A fitted model's guesses for possibly hypothetical materials (not calculations)

With ML-r2SCAN+rVV10, we obtain for amorphous (Al2O3)0.325(TeO2)0.517(ZrO2)0.159 (remark: a learned potential made the glass) a modulus of elasticity in tension of 83 GPa. Calculations on ErRu3C2 in P6/mmm with ML-r²SCAN yield an enthalpy of formation of -0.23 eV/atom. Calculations on the Pt5Be4Cd(104) surface in P4/mmm with ML-RPBE yield a COOH adsorption energy (RPBE) of -0.87 eV. With ML-r2SCAN+rVV10, we obtain for amorphous Mg75Zr18Ti7 oxynitride with 50% N (remark: a learned potential made the glass) a formation energy of -2.02 eV/atom. Calculations on the Sc3SeS2(103) surface in Immm with ML-r²SCAN yield an E_vac − E_F of 2.86 eV. Calculations on a substitutional F impurity at the O site (F_O) in Dy(H2PO2)3 in C2/m with ML-r2SCAN with HSE06 band edges (remark: further charges may be stable; 4f levels left out) yield a charge-state transition level (0/-) referenced to the VBM of 4.36 eV. With ML-r²SCAN, we obtain for ZrNi on AlGaN2(10-10) an interfacial energy of -0.29 J m-2. With ML-HSE06, on the structure from r2SCAN+rVV10, we obtain for HfO(O3) in Pmn21 an ε_inf of 3.45. Calculations on Cs4TiFeI2O11 in R3m with ML-r²SCAN yield an enthalpy of formation of -1.54 eV/atom. Calculations on Ag3Se4Cl in R3m with ML-HSE yield a predicted energy band gap of 1.36 eV. With ML-HSE, we obtain for amorphous As24Sb12Se26S38 (remark: a learned potential made the glass) a predicted gap without tail states of 2.24 eV. Calculations on the Ta2Si–GaP(110) interface with ML-r²SCAN yield an interfacial energy of 1.26 J m-2. With ML-r²SCAN, we obtain for Zn3Co2As10Ru15 in P-4 a predicted energy band gap of 0.00 eV. Calculations on DyH2(110) on top of tetragonal GeO2(100) with ML-r2SCAN+rVV10 (remark: this method failed a lab check) yield a W_sep of 2.23 J m-2. With ML-HSE, we obtain for a substitutional Co impurity at the Ag site (Co_Ag) in Ag2CdGeSe2S2 in C2 (remark: further charges may be stable) a charge-state transition level (+/0) referenced to the VBM of 0.90 eV. Calculations on Na3CuO2 in P42/mnm with ML-r²SCAN yield a lattice contribution to the thermal conductivity at 300 K (directional average, single isotope per element, r2SCAN + BTE) of 2.90 W m-1 K-1.